bilayer Pb3As2Te6 by ML-r2SCAN+rVV10 (remark: this method failed a lab check) => separation energy per unit area 0.35 J m⁻²
amorphous SiO2/HfO2 with an oxide layer of 75% In and 25% Ga by ML-DFT (r2SCAN) (remark: a learned potential made the glass; this method failed a lab check; the HfO2 is largely crystalline) => V_th shift -0.11 V
monoclinic Ti5ZrC3 (space group C2/m), (001) surface plane by ML-DFT (r2SCAN) => surface energy σ 2.4 J m⁻²
Ce(001)–CaCO3(10−14) interface by ML-r2SCAN+rVV10 with HSE06 band edges => n-SBH 2.0 eV
Y2Zn3Hg6S12 (space group Imm2) by ML-DFT (r2SCAN) => bulk modulus 62 GPa
Li2MgBr4 (space group I4/mmm) by ML-r2SCAN+rVV10 (remark: without LO-TO splitting) => highest Γ-point phonon frequency 306 1/cm
TaRh3/InP(110) by ML-DFT (r2SCAN) => γ_int 0.4 J m⁻²
amorphous SiO2/HfO2 with an oxide layer of 75% Zr and 25% Li by ML-DFT (r2SCAN) (remark: a learned potential made the glass; this method failed a lab check; the HfO2 is largely crystalline) => V_th shift -0.36 V